Surrogate-model predictions

Within ML-HSE06, a niobium dopant on a zinc site next to fluorine in an interstitial position in zinc telluride (ZnTe) (F-43m) is found to have a binding energy (Fermi level at the valence band maximum, > 0 is attractive) of 0.22 eV.
A beryllium dopant on a cadmium site next to a rhenium dopant on a cadmium site in zincblende CdTe (F-43m) was studied in ML-estimated HSE06, where its binding energy (Fermi level at the conduction band minimum, > 0 is attractive) equals 0.02 eV.
A germanium dopant on an aluminum site next to copper in an interstitial position in alpha-Al2O3 was studied in ML-HSE06, where its binding energy (Ge(Al)^{1-} + Cu(i)^{1-} → (Ge(Al)–Cu(i))^{2-}, > 0 is attractive) equals 1.55 eV.
Within surrogate HSE06, a lithium dopant on a gallium site next to a manganese dopant on a gallium site in monoclinic Ga2O3 is found to have a binding energy (Li(Ga)^{1+} + Mn(Ga)^{1+} → (Li(Ga)–Mn(Ga))^{2+}, > 0 is attractive) of 0.3 eV.
Within ML-HSE06, an indium dopant on a molybdenum site next to an indium dopant on a molybdenum site in molybdenite (MoS2) (P6_3/mmc) is found to have a binding energy (In(Mo)^{2-} + In(Mo)^{2-} → (In(Mo)–In(Mo))^{4-}, > 0 is attractive) of -1.38 eV.
A carbon dopant on a nitrogen site next to a zinc dopant on an aluminum site in wurtzite AlN was studied in estimated HSE06, where its binding energy (C(N)^{4+} + Zn(Al)^{0} → (C(N)–Zn(Al))^{4+}, > 0 is attractive) equals 3.58 eV.
A chlorine dopant on a nitrogen site next to a niobium dopant on a boron site in BN (F-43m) was studied in estimated HSE06, where its binding energy (Cl(N)^{1+} + Nb(B)^{0} → (Cl(N)–Nb(B))^{1+}, > 0 is attractive) equals 2.38 eV.
Within estimated HSE06, Na on Hf's site next to Sr on Hf's site in monoclinic HfO2 (P21/c) is found to have a binding energy (Na(Hf)^{3-} + Sr(Hf)^{2-} → (Na(Hf)–Sr(Hf))^{5-}, > 0 is attractive) of -1.05 eV.
Chromium in an interstitial position next to nitrogen in an interstitial position in ordered Hf0.5Zr0.5O2 (Pc) (long-range-ordered alloy) was studied in estimated HSE06, where its binding energy (Cr(i)^{0} + N(i)^{1-} → (Cr(i)–N(i))^{1-}, > 0 is attractive) equals 0.64 eV.
Within ML-HSE06, Al on Ga's site next to interstitial Cr in zinc-blende GaAs (F-43m) is found to have a binding energy (Al(Ga)^{0} + Cr(i)^{2+} → (Al(Ga)–Cr(i))^{2+}, > 0 is attractive) of 0.06 eV.
Within estimated HSE06, F on O's site next to S on O's site in ZrSiO4 (I41/amd) is found to have a binding energy (F(O)^{1+} + S(O)^{0} → (F(O)–S(O))^{1+}, > 0 is attractive) of 0.29 eV.
Within ML-predicted HSE06, Mn on In's site next to P on In's site in zinc-blende InP (F-43m) is found to have a binding energy (Mn(In)^{1-} + P(In)^{2+} → (Mn(In)–P(In))^{1+}, > 0 is attractive) of 0.71 eV.
Hydrogen in an interstitial position next to lithium in an interstitial position in cuprite Cu2O was studied in ML-estimated HSE06, where its binding energy (H(i)^{0} + Li(i)^{1+} → (H(i)–Li(i))^{1+}, > 0 is attractive) equals 0.17 eV.
Within surrogate HSE06, an indium dopant on a zinc site next to manganese in an interstitial position in B4 ZnO is found to have a binding energy (Fermi level at the valence band maximum, > 0 is attractive) of -1.75 eV.
Within estimated HSE06, iron in an interstitial position next to nitrogen in an interstitial position in diamond-cubic Ge is found to have a binding energy (Fermi level in the middle of the gap, > 0 is attractive) of 1.05 eV.
A fluorine dopant on an oxygen site next to vanadium in an interstitial position in romarchite (SnO) was studied in ML-predicted HSE06, where its binding energy (F(O)^{1+} + vanadium(i)^{3+} → (F(O)–vanadium(i))^{4+}, > 0 is attractive) equals -0.59 eV.
Within ML-HSE06, interstitial C next to interstitial vanadium (V, which isn't a vacancy) in MgO (Fm-3m) is found to have a binding energy (C(i)^{0} + vanadium(i)^{2+} → (C(i)–vanadium(i))^{2+}, > 0 is attractive) of 1.25 eV.
Bromine at a substitutional site next to iron in an interstitial position in cubic diamond (C) was studied in estimated HSE06, where its binding energy (Br(C)^{0} + Fe(i)^{0} → (Br(C)–Fe(i))^{0}, > 0 is attractive) equals 2.83 eV.
An yttrium dopant on a silicon site next to oxygen in an interstitial position in β-Si3N4 was studied in estimated HSE06, where its binding energy (Y(Si)^{1-} + O(i)^{1-} → (Y(Si)–O(i))^{2-}, > 0 is attractive) equals 0.21 eV.
Bi on C's site next to Te on Si's site in 4H-SiC (P63mc) was studied in surrogate HSE06, where its binding energy (Fermi level at the conduction band minimum, > 0 is attractive) equals 0.8 eV.
Li on Ge's site next to interstitial Ni in rutile GeO2 (P42/mnm) was studied in ML-HSE06, where its binding energy (Li(Ge)^{3-} + Ni(i)^{2+} → (Li(Ge)–Ni(i))^{1-}, > 0 is attractive) equals 3.89 eV.
A carbon dopant on an oxygen site next to the oxygen vacancy in cassiterite (SnO2) was studied in ML-predicted HSE06, where its binding energy (Fermi level at the conduction band minimum, > 0 is attractive) equals 1.1 eV.
Within estimated HSE06, a lutetium dopant on a gallium site next to the nitrogen vacancy in wurtzite GaN is found to have a binding energy (Fermi level in the middle of the gap, > 0 is attractive) of 0.35 eV.
A hafnium dopant on a silicon site next to a scandium dopant on a silicon site in alpha-quartz SiO2 (P3_221) was studied in ML-HSE06, where its binding energy (neutral pair from neutral constituents, > 0 is attractive) equals 0.34 eV.
A carbon dopant on a sulfur site next to nitrogen in an interstitial position in zincblende ZnS was studied in estimated HSE06, where its binding energy (C(S)^{1-} + N(i)^{0} → (C(S)–N(i))^{1-}, > 0 is attractive) equals 1.87 eV.
Within surrogate HSE06, a beryllium dopant on an aluminum site next to potassium in an interstitial position in zincblende AlAs is found to have a binding energy (neutral pair from neutral constituents, > 0 is attractive) of 2.63 eV.
Within ML-HSE06, a calcium dopant on a zinc site next to nitrogen in an interstitial position in indium gallium zinc oxide (InGaZnO4) (P2/m) (long-range-ordered alloy) is found to have a binding energy (Ca(Zn)^{0} + N(i)^{1-} → (Ca(Zn)–N(i))^{1-}, > 0 is attractive) of 0.33 eV.
Within ML-estimated HSE06, chromium in an interstitial position next to copper in an interstitial position in c-Si is found to have a binding energy (Cr(i)^{1+} + Cu(i)^{1+} → (Cr(i)–Cu(i))^{2+}, > 0 is attractive) of -0.09 eV.
A boron dopant on a silicon site next to a gallium dopant on a silicon site in sinoite (Si2N2O) was studied in ML-estimated HSE06, where its binding energy (B(Si)^{0} + Ga(Si)^{1-} → (B(Si)–Ga(Si))^{1-}, > 0 is attractive) equals 0.47 eV.
Within estimated HSE06, a niobium dopant on an indium site next to a gallium self-interstitial in CuAu-I ordered In0.5Ga0.5As (P-4m2) (long-range-ordered alloy) is found to have a binding energy (neutral pair from neutral constituents, > 0 is attractive) of 0.73 eV.
Nb on W's site next to Se on S's site in 2H-WS2 (P63/mmc) was studied in ML-predicted HSE06, where its binding energy (Nb(W)^{1-} + Se(S)^{0} → (Nb(W)–Se(S))^{1-}, > 0 is attractive) equals -0.06 eV.
An iron dopant on an aluminum site next to iron in an interstitial position in rhombohedral LaAlO3 was studied in ML-HSE06, where its binding energy (neutral pair from neutral constituents, > 0 is attractive) equals 1.2 eV.